Estimates, from a fitted model

# ML-estimated band gap [electron volts]; ML-estimated room-temperature thermal conductivity [W/(m K)]; ML-estimated Debye temperature [K]; ML-estimated heat of formation [eV per atom]
Pb3MgCs2Se8 is 1.3 0.405 134 -0.71
Sr2Rh0.2Ti0.8F8 is 3.7 1.30 333 -3.83
Ba5Te4In4Se7 (space group Imm2, #44) is 1.8 0.57 168 -1.44
K6Ta2.36Nb1.64S25 is 2.0 0.94 208 -0.91
Mg0.85Zn0.15O (space group P6_3mc, #186) is 6.4 8.4 806 -2.92
Bi2Te1.38Se1.62 (space group R-3m, #166) is 0.24 1.06 172 -0.23
Cs1.9K0.1Mg2S3O12 (space group P213) is 7.5 1.47 361 -2.19
TlTaRb6As4 is 1.0 0.61 133 -0.53
Cd2Na2Te3 is 1.9 0.63 151 -0.72
Rb2GeTe3 is 1.2 0.70 125 -0.75
MgSb2Se4 is 1.0 1.00 189 -0.58
As2Ge3 is 0.78 6.7 298 -0.05
Hg2Zn2MgTe5 (space group I-4m2, #119) is 1.1 0.85 170 -0.48
CsPb2Cl2.02Br2.98 is 4.0 0.323 120 -1.36
Fe2MgBa2O6 is 2.4 3.25 388 -2.51
CuTa2SbS6 is 0.9 1.78 251 -0.82
BaSr15MnIr3O24 is 1.0 1.88 351 -2.64
TbScO2.94F0.06 is 5.7 2.40 519 -3.93
TaIrGe0.6Si0.4 is 1.4 6.7 307 -0.68
Pd2Sm3Sc3S13 is 1.2 1.77 309 -1.76
CaCu3Mo0.16Pt3.84O12 is 1.1 5.4 392 -1.00
Cu6P0.99Nb0.01S5Br is 2.2 0.90 276 -0.36
NbNaS2O7 is 3.5 2.00 338 -1.94
ScHfLiSeO6 is 5.0 2.05 391 -2.72